Compound; Symmetry; Theory; Estimated band-gap energy [eV]
monoclinic TiZr3Zn8Se2S14; C2/m, #12; ML-HSE06; 0.98
orthorhombic Sb2OF5; C2221, #20; ML-HSE06; 4.03
rhombohedral LuZn3As3; R-3, #148; ML-HSE06; 1.04
orthorhombic Cs4Zn4Si5Pb2O20; Ccce, #68; ML-DD-r2SCANH; 5.12
orthorhombic Fr2CsRbSi2Sb2Pt2; Cmcm, #63; ML-HSE06; 1.21
monoclinic Fe4Ni4Zr2Hf; Pm, #6; ML-HSE06; 0.00
orthorhombic MoCrRa2O6; Immm, #71; ML-HSE06; 1.28
Sr2Sc2PaTl3Te6Se3; C2/m; ML-HSE06; 1.44
triclinic RuY3La; P-1, #2; ML-HSE06; 0.00
monoclinic Cu2PAu2S5; C2/m, #12; ML-HSE06; 0.61
monoclinic PdNiP4; P2/c, #13; ML-HSE06; 0.00
monoclinic V2RbCsF8; C2/c, #15; ML-HSE06; 3.53